Values estimated by a neural network for possibly hypothetical materials (not first-principles results).

formula, space group, method, electronic permittivity
AsBa2BiMg, #36, ML-r²SCAN and r²SCAN+rVV10, 9
FeKO10Si4, #18, ML-HSE06, 2.4